Neural-network predictions for real and hypothetical materials.

Calculations on trigonal BeTl8Ni2Te2Se7 (P-3m1, trigonal) with ML-r2SCAN+rVV10 yield a compression modulus of 32 GPa.

With ML-r2SCAN, we obtain for Cu3Ag9Te4S16 (P63/m) a compression modulus of 40 GPa.